Wherever a method is named below, the value is a machine-learned estimate of what it would give, not a calculation or measurement. Some random noise has been added.

Entry for an extra Cu atom between lattice sites at the buried interface of NiSi2-covered SiGe(110) (remark: an idealized interface): estimated r2SCAN bulk-to-interface transfer energy (dopant energy at the best interface site minus that in the semiconductor) = -1.35 eV.
Estimated r2SCAN | the Sb_Si substitutional defect at the boundary between Si(111) and a film of TiAl (remark: an idealized interface) | segregation energy (negative when the best interface site is more stable than a site inside the semiconductor) | about -0.65 eV
Density functional theory with estimated r2SCAN puts the segregation energy (dopant energy at the best interface site minus that inside the semiconductor) for the a-La2O3/Si(001) interface with the Pd interstitial (remark: an idealized interface; a learned potential made the glass) at about -0.2 eV.
Evaluating the segregation energy (final minus initial energy as the dopant leaves the semiconductor interior for the best interface site) for interstitial Na sitting between the a-Y0.8Al0.2O1.5 film and the Si(001) surface (remark: an idealized interface; a learned potential made the glass) with estimated r2SCAN gives about -2.52 eV.
If you need the segregation energy (best interface site versus semiconductor bulk, negative values favour pile-up) for an interface between GdSi2 (ThSi2 type) and Si(001) containing substitutional Sn on the Si site (remark: an idealized interface), estimated r2SCAN gives -0.4 eV.
Based on estimated r2SCAN, the interfacial dopant segregation energy for the B-on-Si substitution where Ca2N meets Si(111) (remark: an idealized interface) is estimated at about -0.39 eV.
The table lists the estimated r2SCAN solute segregation energy (energy with the dopant at its preferred interface site less that with it in the semiconductor) for the Os (hcp)/Si(111) interface with Se on a host lattice site (remark: an idealized interface) as -1.67 eV.
System: substitutional S on the Si site at the plane of contact between YGe and Si(110) (remark: an idealized interface); functional: estimated r2SCAN; segregation energy (energy change on moving the dopant from inside the semiconductor to its most stable interface site): -2.84 eV.
The estimated r2SCAN number for the segregation energy (energy change on moving the dopant from inside the semiconductor to its most stable interface site) of an interface between ZrGe2 and SiGe(110) containing interstitial Ti (remark: an idealized interface) is -2.6 eV.
Method: estimated r2SCAN; property: segregation energy (energy change on moving the dopant from inside the semiconductor to its most stable interface site); structure: the Zn/SiGe(110) heterointerface hosting an interstitial Fe atom (remark: an idealized interface); value: about -1.6 eV.
Estimated r2SCAN solute segregation energy (energy with the dopant at its preferred interface site less that with it in the semiconductor) for the Sn-on-Si substitution at the interface that Si(001) forms with a-HfSiO4 (remark: an idealized interface; a learned potential made the glass): -0.10 eV.
